Estimates for ideal, clean interfaces

| Crystal | Method | Remark | Result |
|---|---|---|---|
| Cd(0001) on TiC(110) (rock salt structure) | ML-estimated r2SCAN+rVV10 | this method has passed no lab check, and failed one on pairs that react | interfacial cleavage energy 2.13 J m⁻² |
| tetragonal W5Si3(100) on trigonal ZrTe2(0001) | ML-estimated r2SCAN+rVV10 | - | work of separation (WoS) 1.18 J m⁻² |
| CsCl-type NdZn(110) on AlB2-type YSi2(11-20) | ML-estimated r2SCAN+rVV10 | - | work of separation (WoS) 1.93 J m⁻² |
| Ru-terminated caesium chloride-type RuSi(111)/Pd(111) interface | ML-estimated r2SCAN+rVV10 | this method has passed no lab check, and failed one on pairs that react | interfacial cleavage energy 3.61 J m⁻² |